ML estimates.

compound	symmetry	method	remark	result
Mg₂BiAsSe₂	No. 44	ML-r2SCAN+rVV10	-	bulk modulus 46.7 GPa
Pd(001)/C40-type TaSi₂(10−11)	-	ML-r2SCAN+rVV10	this method failed a lab check	work of separation 4.53 J/m²
β-(AlₓGa₁₋ₓ)₂O₃ (x = 0.375)–β-AlₓIn₁₋ₓGaO₃ (x = 0.75) heterointerface, pseudomorphic on β-Al₀.₂₅Ga₁.₇₅O₃(001)	-	an ML model of a dielectric-dependent hybrid+SOC	this method failed a lab check	hole barrier from the first layer into the second -0.03 eV
amorphous SiO₂ with a CoIr metal gate	-	ML-DFT (r2SCAN)	a learned potential made the glass	unrelaxed work of separation 0.77 J/m²
Mg₃In₂N₂	No. 166	ML-DFT (r2SCAN)	-	plasma frequency 4.80 eV
SrAs2O6	R3c	ML-r2SCAN and HSE06	-	electronic permittivity 3.19
Rb6U2Mo4O21	P-3	ML-DFT (r2SCAN)	-	hole mass 15.4 m_e
Cu₂MnGeS₄ (010)	No. 31	ML-DFT (r2SCAN)	-	ionization potential 5.26 eV